Compound & Symmetry & System & Theory & Remark & Result \\
\hline
WLi4 & I4/m & Li and W on each other's sites, charge: 0 & ML-r2SCAN & - & formation energy of a pair of neighbouring anti-site defects 1.17 eV \\
ZnIrSb2 & P-3m1 & (0001) surface & ML-r2SCAN & - & work function Φ 4.37 eV \\
SrLaON & R3m, rhombohedral & - & ML-r2SCAN & - & static dielectric constant κ 41.2 \\
Cu$_{2}$AgMg & Pmmn, orthorhombic & - & ML-r2SCAN & - & plasma frequency ω$_{p}$ 7.99 eV \\
CaZn$_{2}$Sb$_{2}$ & P$\bar{3}$m1, trigonal & calcium vacancy defect & ML-r²SCAN+rVV10 with HSE06 band edges & further charges may be stable & ε(-/0) − E$_{v}$ 0.02 eV \\
CsSi$_{27}$Sb$_{3}$ & P4$_{2}$/nmc, tetragonal & - & ML-r2SCAN & - & heat of formation 0.01 eV atom⁻¹ \\
InCrF$_{6}$ & R$\bar{3}$, rhombohedral & - & ML-HSE06 & - & electronic dielectric constant 2.36 \\
Si$_{0.85}$Na$_{0.15}$O$_{1.775}$ glass & - & - & ML-r²SCAN+rVV10 & a learned potential made the glass & formation energy relative to the pure elements -2.92 eV atom⁻¹ \\
SiS$_{2}$ & Ibam, orthorhombic & aluminum-on-silicon substitution & ML-HSE06 & further charges may be stable & ε(-/0) − E$_{v}$ 0.70 eV \\
SeO$_{3}$ & R3c, rhombohedral & (01$\bar{1}$2) facet & ML-r2SCAN & - & E$_{surf}$ 0.15 J m⁻² \\
junction between KNbO$_{3}$ and AgTaO$_{3}$ on a (001) Sr$_{0.5}$Pb$_{0.5}$HfO$_{3}$ substrate & - & - & an ML model of a dielectric-dependent hybrid with spin–orbit coupling & this method failed a lab check & conduction-band offset (second layer minus the first layer) 0.73 eV \\
CaGa2As2 & R-3m & Te on As's site & ML-HSE06 & further charges may be stable & ε(0/+) − E$_{v}$ 0.38 eV \\
KErS$_{2}$(0001) (R$\bar{3}$m)/TiO$_{2}$(100) (P4$_{2}$/mnm) heterointerface & - & - & ML-r²SCAN+rVV10 with HSE06 band edges & 4f levels left out & valence-band offset (film minus the substrate) 2.80 eV \\
amorphous SiO2/HfO2 with an oxide layer of Sn & - & - & ML-r2SCAN & a learned potential made the glass; this method failed a lab check; the HfO2 is largely crystalline & V$_{th}$ shift -0.016 V \\
ScSbS$_{3}$ & R3m, rhombohedral & - & ML-DD-r²SCANH with spin-orbit coupling & - & estimated electronic band gap 1.66 eV \\
Nb$_{3}$Sn on top of ZnO(000$\bar{1}$) & - & - & ML-r²SCAN with HSE06 band edges & this method failed a lab check & Φ$_{Bn}$ 0.23 eV \\